* MoNi3 (Pm-3m): ML-revTPSS predicted Eg 0.00 eV
* orthorhombic B10 Ca1 Fe2 Hf6 Ru2 (Pmm2): ML-r2SCAN meta-GGA predicted Eg 0.00 eV